Estimates for ideal, clean interfaces

[estimated r2SCAN+rVV10] PtSn(101̄0) on a Be(101̄1) substrate: ideal work of separation = 2 J/m^2
[estimated r2SCAN+rVV10] NaMgF₃(001) on a Si₃Ge(112) [diamond structure (110)] substrate: ideal work of separation = 1 J/m^2
[estimated r2SCAN+rVV10] ScSb(100) on a LiRhO₂(101̄4) substrate (remark: this method failed a lab check: work of separation): ideal work of separation = 1.7 J/m^2
[estimated r2SCAN+rVV10] Mo-terminated cubic perovskite-structured SrMoO₃(001) covered by Be(0001) (remark: this method has passed no lab check, and failed one on pairs that react): ideal work of separation = 1.9 J/m^2
[estimated r2SCAN+rVV10] LuMg(111) on an Al(111) substrate: ideal work of separation = 2.2 J/m^2
[estimated r2SCAN+rVV10] YPO₄(100) on a KAuO₂(001) substrate: ideal work of separation = 0.3 J/m^2
[estimated r2SCAN+rVV10] Co₂AlSi₂(0001) on a Ca₃SiO(110) substrate (remark: this method failed a lab check: work of separation): ideal work of separation = 2 J/m^2
[estimated r2SCAN+rVV10] CoGa₃(111) on a BaSe₃(100) substrate (remark: this method failed a lab check: work of separation): ideal work of separation = 1.3 J/m^2
[estimated r2SCAN+rVV10] Cmcm ZrSi(001) on Pnna BiTaO4(010) (remark: this method failed a lab check: work of separation): ideal work of separation = 1.6 J/m^2
[estimated r2SCAN+rVV10] Al(111) on NaCl(110) (rock salt structure) (remark: this method failed a lab check: a work of adhesion's change between two substrates): ideal work of separation = 0.4 J/m^2
[estimated r2SCAN+rVV10] In(110) on a PtIn₂(110) substrate: ideal work of separation = 1.5 J/m^2
[estimated r2SCAN+rVV10] Y₂C₃(100) on a cubic La(100) substrate: ideal work of separation = 2.4 J/m^2